Estimated by a model fitted to DFT

When the cubic MgAl$_{2}$O$_{4}$(110)/cubic RbI(110) interface is calculated with ML-estimated r2SCAN+rVV10, the interface separation energy is 0.42 J/m2.
We ran ML-estimated r2SCAN+rVV10 on the C15 LuIr$_{2}$(111)/cubic Si(111) interface (remark: this method failed a lab check: work of separation) and found that its interface separation energy is 3.7 J/m2.
When Al(111) in contact with TaC(110) (rock salt type) is calculated with ML-estimated r2SCAN+rVV10 (remark: this method has passed no lab check, and failed one on pairs that react), the work of interfacial separation per unit area is 3.66 J/m2.
When the tetragonal TeO$_{2}$(110)/rhombohedral CdCl$_{2}$(0001) interface is calculated with ML-estimated r2SCAN+rVV10, the interface separation energy is 0.2 J/m2.